Estimated by a model fitted to DFT

Q: What does surrogate HSE06 give for a pair made of a Re dopant on a Si site and an Al dopant on a Si site in alpha-quartz SiO₂?
A: The Eb (neutral pair from neutral constituents, > 0 is attractive) is 4.09 eV.

Q: What does ML-predicted HSE06 give for a pair made of a K interstitial and a C interstitial in alpha-GaN?
A: The Eb (EF at midgap, > 0 is attractive) is 0.22 eV.

Task: estimate the ML-estimated HSE06 result for a pair made of a Hf-site vacancy and an As dopant on a Hf site in polar orthorhombic HfO₂ (space group Pca2₁) (remark: shallow levels aren't counted).
Answer: (3−/−) level relative to the valence band maximum 1.76 eV

Task: estimate the ML-estimated HSE06 result for Ga on Ti's site next to Te on O's site in anatase TiO2 (space group I41/amd).
Answer: Eb (EF at the CBM, > 0 is attractive) 0.53 eV

Q: What does estimated HSE06 give for Ca on Al's site next to Fe on Al's site in wurtzite AlN (space group P63mc)?
A: The Eb (Ca_Al⁰ + Fe_Al⁰ → (Ca_Al-Fe_Al)⁰, > 0 is attractive) is 0.44 eV.

Q: What does ML-predicted HSE06 give for a pair made of a Mn interstitial and an In dopant on an Al site in α-Al₂O₃ (space group R-3c)?
A: The Eb (In_Al⁰ + Mnᵢ⁻ → (In_Al-Mnᵢ)⁻, > 0 is attractive) is 0.76 eV.

Q: What does estimated HSE06 give for S migration by the interstitial mechanism in SiC (space group F-43m) (3C, charge +1)?
A: The migration barrier is 1.94 eV.

Task: estimate the estimated HSE06 result for a pair made of a C interstitial and a Ga dopant on a Zr site in baddeleyite (ZrO₂) (remark: shallow levels aren't counted).
Answer: (0/+) level relative to the valence band maximum 3.09 eV

Task: estimate the ML-estimated HSE06 result for a pair made of a H interstitial and a C dopant on an O site in wurtzite ZnO (space group P6₃mc).
Answer: Eb (EF at the VBM, > 0 is attractive) -1.18 eV

Task: estimate the ML-estimated r2SCAN result for interstitial W (Wᵢ) diffusion in zincblende InP (net charge 0).
Answer: migration barrier 1.1 eV

Q: What does ML-estimated HSE06 give for a pair made of substitutional Br and substitutional Bi in α-Ge (remark: shallow levels aren't counted)?
A: The (0/+) level relative to the valence band maximum is 0.49 eV.

Task: estimate the ML-predicted HSE06 result for a pair made of a Te dopant on an O site and a Fe dopant on a Ge site in α-quartz GeO₂ (space group P3₁21) (remark: shallow levels aren't counted).
Answer: (0/+) level relative to the valence band maximum 2.36 eV

Task: estimate the ML-predicted HSE06 result for a pair made of a Si dopant on a Zr site and a Fe dopant on a Hf site in monoclinic ordered Hf₀.₅Zr₀.₅O₂ (space group Pc) (ordered mixed crystal).
Answer: Eb (neutral pair from neutral constituents, > 0 is attractive) 0.4 eV

Q: What does ML-predicted HSE06 give for Na on Sn's site next to Y on Sn's site in rutile SnO2 (space group P42/mnm) (remark: shallow levels aren't counted)?
A: The (4−/3−) level relative to the valence band maximum is 2.56 eV.

Q: What does surrogate HSE06 give for interstitial Co (Coᵢ) diffusion in ordered crystalline InGaZnO₄ (triply positive)?
A: The migration barrier is 1.1 eV.

Q: What does estimated HSE06 give for a pair made of a Co interstitial and a Co interstitial in wurtzite BeO?
A: The Eb (EF at the VBM, > 0 is attractive) is -3.72 eV.